# Learned estimates of DFT results for materials that may not exist

Compound  Theory  Interface energy [J/m²]
CaSi2/3C-SiC (110) stack  ML-r2SCAN  1.8
NiSb/Si (100) stack  ML-r2SCAN  0.7
ScRh/Si (110) stack  ML-r2SCAN  0.3
ZrNi2Ga/InAs (110) stack  ML-r2SCAN  0.3
TiN/InP (100) stack  ML-r2SCAN  1.6
TiP/BP (001) stack  ML-r2SCAN  1.7
Nb3Ir on InGaAs2(001)  ML-r2SCAN  0.8
ScP/InGaAs2 (110) stack  ML-r2SCAN  0.6